Estimates from a network trained on simulations.

ML-r2SCAN run on Mg2ZnGa5Pt2 [P4/mmm] finished: mean sound speed = 1.90 km/s
ML-r2SCAN run on Rh4MnSr2Ge3 [P3] finished: mean sound speed = 2.67 km/s
ML-r2SCAN run on HfScPSe [R3m] finished: mean sound speed = 3.44 km/s
ML-r2SCAN run on Mg7La4Si6 [C2/m] finished: mean sound speed = 3.89 km/s
ML-r2SCAN run on RhPd2Ag2 [Im-3m] finished: mean sound speed = 2.41 km/s
ML-r2SCAN run on V3TaC4 [Cmmm] finished: mean sound speed = 5.79 km/s
ML-r2SCAN run on U4SbAs3P4 [P4/nmm] finished: mean sound speed = 2.76 km/s
ML-r2SCAN run on W3Sn3Mn4Tb2 [P4/mmm] finished: mean sound speed = 2.58 km/s
ML-r2SCAN run on RaLu3NiAs4Pd3 [R-3m] finished: mean sound speed = 2.29 km/s
ML-r²SCAN+rVV10 run on Pu3ZrBRh3S4 [I-4m2] finished: mean sound speed = 2.60 km/s
ML-r2SCAN run on NaSrF4 [I4/mcm] finished: mean sound speed = 2.95 km/s
ML-r2SCAN run on Zn2Ca5 [R-3m] finished: mean sound speed = 2.41 km/s
ML-r2SCAN run on Sn2Ga6La [P-62m] finished: mean sound speed = 1.67 km/s
ML-r2SCAN run on Al4PtCuCa2 [P2/m] finished: mean sound speed = 3.48 km/s
ML-r2SCAN run on Al4Pt2La [P-6] finished: mean sound speed = 2.69 km/s
ML-r2SCAN run on CaRh2B2O [I4/mmm] finished: mean sound speed = 3.98 km/s